Within ML-r2SCAN, crystalline Rh3Pt on amorphous Al2O3 with 4.5 O/nm² between them (remark: a learned potential made the glass; this method failed a lab check) is found to have an effective work function (EWF) of 6.08 eV. the a-B₂Ge₂O₇/InGaP₂ interface was studied in ML-r2SCAN with hybrid band edges (remark: a learned potential made the glass; this method failed a lab check), where its conduction-band edge of the insulator above that of the semiconductor equals 2.35 eV. ScGa on an a-HfO₂ substrate was studied in ML-r2SCAN (remark: a learned potential made the glass), where its work per unit area to separate the interface without relaxation equals 3.24 J m⁻². Within ML-PBEsol, the YRu₃Si₂ (112̄1) surface [P6/mmm, #191] is found to have a workfunction of 4.57 eV. Within ML-r2SCAN, the (110) surface of Zr3Pt2CuIn2Ge [I-4m2] is found to have a γ_surf of 1.85 J m⁻². Within ML-r2SCAN, the (102) surface of GdTa3O9 [P21/m] is found to have a γ_surf of 1.02 J m⁻². amorphous Cu52La45Sn3 oxynitride with 6% N was studied in ML-r2SCAN with HSE06's shift (remark: a learned potential made the glass; this method failed a lab check), where its predicted Tauc gap equals 3.47 eV. Within ML-r2SCAN, KLiBaCaH₆ [F4̄3m, #216] is found to have a static dielectric constant ε0 of 11.5. CaSc₄CdO₈ [C2, #5] was studied in ML-r2SCAN, where its orientation-averaged linear expansion coefficient α(300 K) equals 7.7 ppm/K. Within ML-r2SCAN, HfAsGe [Cmcm, #63] is found to have a predicted bandgap of 0.00 eV. Ru2B3 on Si(001) was studied in ML-r2SCAN, where its interfacial energy σ equals 1.02 J m⁻². Vanadium at the Li position in chalcopyrite LiAlTe₂ was studied in ML-HSE06 (remark: further charges may be stable), where its ε(+/0) − Ev equals 1.87 eV. Within ML-r2SCAN+U, Mg₃Ta₂MoO₉ [P3̄m1, #164] is found to have a bulk modulus B of 192 GPa. amorphous Si–Al–O–N (20.3 at.% Si, 18.7 at.% Al, 45.8 at.% O and 15.3 at.% N) was studied in ML-r2SCAN (remark: a learned potential made the glass), where its low-frequency dielectric constant equals 7.11. double perovskite Sr₂TbRuO₆ was studied in ML-HSE06, where its high-frequency relative permittivity equals 4.79. Within ML-r2SCAN+rVV10 with HSE06 band edges, the C2/c GdNbO₄(010)/Fd3̄m ZnGa₂O₄(100) heterointerface (remark: 4f levels left out) is found to have a valence-band edge of the film above that of the substrate of 0.37 eV. Within ML-r2SCAN, the a-SiO₂/a-HfO₂ heterostructure with a ternary oxide interlayer of 75 cation% Tb and 25 cation% In (remark: a learned potential made the glass; this method failed a lab check; the HfO2 is largely crystalline) is found to have a Vth change of -0.342 V. Within ML-r2SCAN, Te₇Co₂₄Ge [Pm3̄m, #221] is found to have an E_form of 0.15 eV per atom. Within ML-r2SCAN, Ba₂SiO₄ [Fd3̄m, #227] (temperature: 300) is found to have a directionally averaged lattice thermal conductivity κl at room temperature for a monoisotopic composition (Peierls–Boltzmann equation, r2SCAN) of 1.71 W/mK. Ag(111) on BN(0001) (layered boron nitride structure) was studied in ML-r2SCAN+rVV10 with HSE06 band edges, where its electron Schottky barrier equals 2.97 eV. amorphous Mg0.8Hf0.2O0.87N0.22 on Ge was studied in ML-r2SCAN with hybrid band edges (remark: a learned potential made the glass; this method failed a lab check), where its conduction-band edge of the insulator above that of the semiconductor equals 2.02 eV. bilayer SrHI was studied in ML-r2SCAN+rVV10 (remark: this method failed a lab check), where its work of adhesion (Wad) equals 0.251 J m⁻². Within ML-HSE06, Na₂TiOSe₂ [P2₁/c, #14] is found to have a predicted bandgap of 2.95 eV. amorphous Al–Si–O–N (29 at.% Al, 11.8 at.% Si, 43.2 at.% O and 16 at.% N) was studied in ML-r2SCAN+rVV10 (remark: a learned potential made the glass), where its energy of formation from the elements equals -2.58 eV per atom. amorphous SeS (atomic ratio Se:S = 94:6) was studied in ML-r2SCAN with HSE06's shift (remark: a learned potential made the glass; this method failed a lab check), where its predicted Tauc gap equals 1.50 eV. amorphous InAlSeS (atomic ratio In:Al:Se:S = 30:11:49:10) was studied in ML-r2SCAN+rVV10 (remark: a learned potential made the glass), where its material density equals 4.93 g/cm^3. the GaAs/Al₀.₅Ga₀.₅P interface (substrate: GaAs(001)) was studied in ML-HSE06 with spin–orbit coupling (remark: this method failed a lab check), where its valence-band edge of the first layer above that of the second layer equals 0.61 eV. N at the Mo position in WMoO₆ [Amm2, #38] was studied in an ML model of the study of a defect (r2SCAN, against HSE06's band edges) (remark: further charges may be stable), where its defect formation energy at mid-gap under the most favorable growth conditions equals 5.50 eV. Within ML-PBEsol, the Tb₂SrGe₂ (211) surface [P4/mbm, #127] is found to have a γ_surf of 1.05 J m⁻². Within ML-r2SCAN+U, VBr₂·2H₂O [C2/m, #12] is found to have a shear elastic modulus of 9.0 GPa. Zr3Mn2Al3Zn9Co2 [I4mm] was studied in ML-r2SCAN, where its predicted bandgap equals 0.00 eV. AgHg₂AlSe₄ [I4̄2m, #121] was studied in ML-r2SCAN, where its E_form equals -0.49 eV per atom.